formula; space group; case; method; remark; result
dysprosium tungstate (Dy₂W₃O₁₂); R3̄c; interstitial H atom; an ML model of the study of a defect (r2SCAN, against HSE06's band edges); further charges may be stable; defect's formation energy in mid-gap, under the growth that favours it 0.83 eV
Na₂Nb₄O₁₁; R3̄c; interstitial Na, in the growth that favours it most; ML-r2SCAN with HSE06 band edges; further charges may be stable; formation energy with Fermi level in mid gap -0.35 eV
ordered Mg₀.₅Zn₀.₅Se; Cm; Sb substitutional on Se, in the growth that favours it most; ML-r2SCAN+rVV10 with HSE06 band edges; further charges may be stable; formation energy with Fermi level in mid gap 1.44 eV
BaGe₂As₂; P4₂mc; O substitutional on As, in the growth that favours it most; ML-r2SCAN+rVV10 with HSE06 band edges; further charges may be stable; formation energy with Fermi level in mid gap 1.93 eV
Ca₂MgAs₂; Cmc2₁; interstitial Tl atom, in the growth that favours it most; ML-r2SCAN+rVV10 with HSE06 band edges; further charges may be stable; formation energy with Fermi level in mid gap 1.84 eV
NaNd(SeO4)2; P-1; Na on Se's site, in the growth that favours it most; ML-r2SCAN with HSE06 band edges; further charges may be stable; formation energy with Fermi level in mid gap 4.81 eV
lanthanum oxyfluoride (LaOF); R3̄m; Mg substitutional on La, in the growth that favours it most; ML-r2SCAN with HSE06 band edges; further charges may be stable; formation energy with Fermi level in mid gap 1.13 eV
Ba₂ZnN₂; I4/mmm; Tm substitutional on Ba, in the growth that favours it most; ML-r2SCAN with HSE06 band edges; further charges may be stable; formation energy with Fermi level in mid gap 0.98 eV
AlSiP; P3m1; N on P's site, in the growth that favours it most; ML-r2SCAN with HSE06 band edges; further charges may be stable; formation energy with Fermi level in mid gap 1.65 eV
Ba4Sb6O19; I23; C on Sb's site, in the growth that favours it most; ML-r2SCAN with HSE06 band edges; further charges may be stable; formation energy with Fermi level in mid gap 3.88 eV
AlNbO₃; Cm; interstitial N atom; an ML model of the study of a defect (r2SCAN, against HSE06's band edges); further charges may be stable; defect's formation energy in mid-gap, under the growth that favours it 4.39 eV
ordered ZnSe₀.₅S₀.₅; P4̄m2; Ru substitutional on Se, in the growth that favours it most; ML-r2SCAN with HSE06 band edges; further charges may be stable; formation energy with Fermi level in mid gap 2.81 eV
Ba₂Cu₂NpS₅; C2/m; vacant Ba site, in the growth that favours it most; ML-r2SCAN with HSE06 band edges; further charges may be stable; formation energy with Fermi level in mid gap 0.95 eV
ordered Mg₀.₇₅Zn₀.₂₅O; Pmmm; Cu substitutional on Zn, in the growth that favours it most; ML-r2SCAN with HSE06 band edges; further charges may be stable; formation energy with Fermi level in mid gap 0.24 eV
In3AsSe6; P-1; N on Se's site, in the growth that favours it most; ML-r2SCAN+rVV10 with HSE06 band edges; further charges may be stable; formation energy with Fermi level in mid gap 2.83 eV
NbTeSI₂; P1̄; interstitial H atom; an ML model of the study of a defect (r2SCAN+rVV10, against HSE06's band edges); further charges may be stable; defect's formation energy in mid-gap, under the growth that favours it 1.61 eV
BiIn3S4; Cc; Cl on S's site, in the growth that favours it most; ML-r2SCAN+rVV10 with HSE06 band edges; further charges may be stable; formation energy with Fermi level in mid gap -0.37 eV
boron subarsenide (B₆As); -; Sn substitutional on As, in the growth that favours it most; ML-r2SCAN with HSE06 band edges; further charges may be stable; formation energy with Fermi level in mid gap 1.67 eV
HfOSe; P2₁3; Se-on-O antisite, in the growth that favours it most; ML-r2SCAN with HSE06 band edges; further charges may be stable; formation energy with Fermi level in mid gap 2.14 eV
Mg2Te2AsP3; C2; Mg vacancy, in the growth that favours it most; ML-r2SCAN with HSE06 band edges; further charges may be stable; formation energy with Fermi level in mid gap 1.69 eV
Sr₆MnNbN₇; P3̄m1; vacant Nb site, in the growth that favours it most; ML-r2SCAN with HSE06 band edges; further charges may be stable; formation energy with Fermi level in mid gap 3.52 eV
BaCuSi₂P₃; P2₁/m; O substitutional on P, in the growth that favours it most; ML-r2SCAN with HSE06 band edges; further charges may be stable; formation energy with Fermi level in mid gap 1.93 eV
TiSnO₄; Cmmm; interstitial Pb atom; an ML model of the study of a defect (r2SCAN, against HSE06's band edges); further charges may be stable; defect's formation energy in mid-gap, under the growth that favours it 2.81 eV
zinc gallium telluride (ZnGa₂Te₄); I4̄; Mg substitutional on Ga, in the growth that favours it most; ML-r2SCAN+rVV10 with HSE06 band edges; further charges may be stable; formation energy with Fermi level in mid gap 0.22 eV
ordered Mg₀.₅Zn₀.₅Cu₃O₄; Pbca; interstitial H atom, in the growth that favours it most; ML-r2SCAN with HSE06 band edges; further charges may be stable; formation energy with Fermi level in mid gap 1.16 eV
ordered Mg₀.₂₅Zn₀.₂₅Hg₀.₅S; C2/c; S-on-Mg antisite, in the growth that favours it most; ML-r2SCAN+rVV10 with HSE06 band edges; further charges may be stable; formation energy with Fermi level in mid gap 1.69 eV
ordered ZnSe₀.₈₇₅Te₀.₁₂₅; F4̄3m; Se-on-Te antisite; an ML model of the study of a defect (r2SCAN, against HSE06's band edges); further charges may be stable; defect's formation energy in mid-gap, under the growth that favours it -0.16 eV
Al₂Ti₂O₇; C2/c; interstitial Al, in the growth that favours it most; ML-r2SCAN with HSE06 band edges; further charges may be stable; formation energy with Fermi level in mid gap -0.67 eV
ZrS3; Cmcm; interstitial Mn, in the growth that favours it most; ML-r2SCAN+rVV10 with HSE06 band edges; further charges may be stable; formation energy with Fermi level in mid gap 0.90 eV
silicon diselenide (SiSe₂); Ibam; Mn substitutional on Si; an ML model of the study of a defect (r2SCAN+rVV10, against HSE06's band edges); further charges may be stable; defect's formation energy in mid-gap, under the growth that favours it 0.97 eV
BaAgTeF; P4/nmm; vacant Ba site, in the growth that favours it most; ML-r2SCAN+rVV10 with HSE06 band edges; further charges may be stable; formation energy with Fermi level in mid gap -0.20 eV
Ca2Ge; Pnma; interstitial H, in the growth that favours it most; ML-r2SCAN with HSE06 band edges; further charges may be stable; formation energy with Fermi level in mid gap 0.63 eV